Estimates for ideal, clean interfaces

Task: estimate the ML-r²SCAN+rVV10 result for copper germanium telluride (101) on indium nitride (0001)A (remark: this method failed a lab check: work of separation).
Answer: work of separation W_sep 2.3 J/m2

Q: What does ML-r²SCAN+rVV10 give for TaRu(111) on Ni₃Sn₄(100)?
A: The work of separation W_sep is 3.9 J/m2.

Task: estimate the ML-r²SCAN+rVV10 result for Hf₅Ge₃(101̄0) on niobium(110).
Answer: work of separation W_sep 4.5 J/m2

Q: What does ML-r²SCAN+rVV10 give for LaCd(110) on silver(110)?
A: The work of separation W_sep is 2 J/m2.